| Compound | Space group | System | Functional | Result |
|---|---|---|---|---|
| Ga2SiS | No. 122 | neutral missing sulfur atom, under sulfur-rich conditions | ML-r²SCAN+rVV10 | formation energy 3.68 eV |
| Sr2Mg3Mn3As2O13 | No. 198 | - | ML-r²SCAN+U | shear modulus 51 GPa |